ML estimates for real and hypothetical materials (not simulated directly)

We ran ML-r2SCAN+rVV10 on Tl2Li2NpTe4 (C2/m) and found that its mean electron effective mass is 3.4 electron masses.

We ran ML-r2SCAN+rVV10 on Cu2BeSnTe3S (Cm) and found that its mean electron effective mass is 0.29 electron masses.

We ran ML-r2SCAN+rVV10 on C$_{22}$H$_{42}$N$_4$NiO$_6$ (P-1, no. 2) and found that its mean electron effective mass is 22.3 electron masses.

We ran ML-r2SCAN+rVV10 on LiSn(N$_2$O$_4$)F·H$_2$O (P-1, no. 2) and found that its mean electron effective mass is 6.0 electron masses.

When NpRh$_2$Tl$_2$S$_6$ (C2/m, no. 12) is calculated with ML-r2SCAN meta-GGA, the mean electron effective mass is 1.01 electron masses.

We ran ML-r2SCAN+rVV10 on Ni$_3$Cs$_2$Te$_4$ (Fmmm, no. 69) and found that its mean electron effective mass is 0.85 electron masses.

When Y$_4$BrN$_3$O$_{12}$ (P2$_1$/c, no. 14) is calculated with ML-r2SCAN meta-GGA, the mean electron effective mass is 9.6 electron masses.

We ran ML-r2SCAN+rVV10 on C$_{10}$H$_7$BrN$_2$O$_2$ (P-1, no. 2) and found that its mean electron effective mass is 6.4 electron masses.

When RePbO$_4$Cl (Pmn2$_1$, no. 31) is calculated with ML-r2SCAN meta-GGA, the mean electron effective mass is 3.8 electron masses.

When SnBiF$_5$ (C2, no. 5) is calculated with ML-r2SCAN meta-GGA, the mean electron effective mass is 1.02 electron masses.

When Ti$_7$Sn$_5$O$_{24}$ (Pc, no. 7) is calculated with ML-r2SCAN meta-GGA, the mean electron effective mass is 2.27 electron masses.

When sodium ditungstate (Pnma, no. 62) is calculated with ML-r2SCAN meta-GGA, the mean electron effective mass is 0.88 electron masses.